Machine-learning estimates, not calculations

We ran surrogate HSE06 on Mn at an interstitial site and P at a site normally held by N side by side in wurtzite GaN (remark: shallow levels aren't counted) and found that its energy of the +1/0 transition below the conduction band bottom is 0.72 eV.